# ML estimates for possibly hypothetical materials

When the LaAlxSc1−xO3 (x = 0.75)–PbZrxHf1−xO3 (x = 0.5) heterointerface, (001) orientation, at the in-plane lattice constant of AgNbO3 is calculated with an ML model of a dielectric-dependent hybrid+SOC (remark: this method failed a lab check), the hole barrier from the first layer into the second is -0.84 eV.
We ran an ML model of a dielectric-dependent hybrid+SOC on the CaxPb1−xHfO3 (x = 0.5)–Y0.5Bi0.5Sc0.75Lu0.25O3 heterointerface, (001) orientation, at the in-plane lattice constant of SrHf0.75Ti0.25O3 (remark: this method failed a lab check) and found that its hole barrier from the first layer into the second is 0.09 eV.
We ran an ML model of a dielectric-dependent hybrid+SOC on the β-(InxGa1−x)2O3 (x = 0.25)–β-AlGaO3 heterointerface, (010) orientation, at the in-plane lattice constant of β-Ga2O3 (remark: this method failed a lab check) and found that its hole barrier from the first layer into the second is 0.04 eV.
We ran an ML model of a dielectric-dependent hybrid+SOC on PbHfO3/SrZrO3 on SrHf0.75Ti0.25O3(001) (remark: this method failed a lab check) and found that its hole barrier from the first layer into the second is 1.29 eV.